# Output of a DFT surrogate for real and hypothetical materials (not simulated directly)

Calculations on C16H8Br2N2 (Cc, monoclinic) with ML-r2SCAN+rVV10 (remark: without LO-TO splitting) yield a highest optical phonon frequency at Γ of 3087 cm-1.